ML estimates for real and hypothetical materials (not simulated directly)

When Co4 Ho1 Ta4 (P4<sub>2</sub>/nmc, No. 137) is calculated with ML-r²SCAN, the solar absorptivity of the opaque material is 42.0 %.
We ran ML-r²SCAN on Hf4Zr3In6FeNiPt (Cm) and found that its solar absorptivity of the opaque material is 46.4 %.
When Fe1 Hf4 Mo12 Nb3 Ta15 (I-43m, No. 217) is calculated with ML-r²SCAN, the solar absorptivity of the opaque material is 36.1 %.
We ran ML-r²SCAN on Ca2 Ge4 Rh3 Ta1 (P-4m2, No. 115) and found that its solar absorptivity of the opaque material is 40.3 %.
When Mg14 Na4 Pt2 Se3 Ta1 (I4mm, No. 107) is calculated with ML-r²SCAN+rVV10, the solar absorptivity of the opaque material is 44.0 %.
We ran ML-r²SCAN on Cr2ReB6 (P-1) and found that its solar absorptivity of the opaque material is 47.1 %.
We ran ML-r²SCAN on Cr1 Mg6 S8 (Fm-3m, No. 225) and found that its solar absorptivity of the opaque material is 80.5 %.
When Zr2Cu5Zn5 (Pmmm) is calculated with ML-r²SCAN, the solar absorptivity of the opaque material is 37.0 %.
When In1 Rh4 (I4/m, No. 87) is calculated with ML-r²SCAN, the solar absorptivity of the opaque material is 26.7 %.
When Fe6 Ge2 Mn7 Pt1 (P3m1, No. 156) is calculated with ML-r²SCAN, the solar absorptivity of the opaque material is 41.8 %.
When Ge4 Rh6 Sr1 (P3m1, No. 156) is calculated with ML-r²SCAN, the solar absorptivity of the opaque material is 44.4 %.
When Al1 Sr8 (I4/mmm, No. 139) is calculated with ML-r²SCAN, the solar absorptivity of the opaque material is 36.4 %.
When Fe5AlSi4 (Fm-3m) is calculated with ML-r²SCAN, the solar absorptivity of the opaque material is 52.7 %.
We ran ML-r²SCAN on Ni1 Pd3 Te4 (I4/mmm, No. 139) and found that its solar absorptivity of the opaque material is 32.5 %.
When Co2 Fe2 Ir9 Mo1 (R3m, No. 160) is calculated with ML-r²SCAN, the solar absorptivity of the opaque material is 27.5 %.
When Ag1 Sn1 Te2 (R3m, No. 160) is calculated with ML-r²SCAN+rVV10, the solar absorptivity of the opaque material is 57.2 %.
When Cu2 Hf1 (Fd-3m, No. 227) is calculated with ML-r²SCAN, the solar absorptivity of the opaque material is 35.2 %.
We ran ML-r²SCAN on Ni8 Rh2 Ru1 (C2/m, No. 12) and found that its solar absorptivity of the opaque material is 27.2 %.
When Cd1 Ta1 Zr2 (P4/mmm, No. 123) is calculated with ML-r²SCAN, the solar absorptivity of the opaque material is 42.5 %.
When Pd1 Rh2 Ru1 (R-3m, No. 166) is calculated with ML-r²SCAN, the solar absorptivity of the opaque material is 17.8 %.
We ran ML-r²SCAN on La3 Mn1 Zn5 (P-62m, No. 189) and found that its solar absorptivity of the opaque material is 36.3 %.
We ran ML-r²SCAN on Au1 Ga4 Sr1 (Cmcm, No. 63) and found that its solar absorptivity of the opaque material is 27.5 %.
We ran ML-r²SCAN on B6 Ir8 Sr3 (Fmmm, No. 69) and found that its solar absorptivity of the opaque material is 51.0 %.
We ran ML-r²SCAN on Ag1 Sn3 Zr4 (I4/mmm, No. 139) and found that its solar absorptivity of the opaque material is 46.9 %.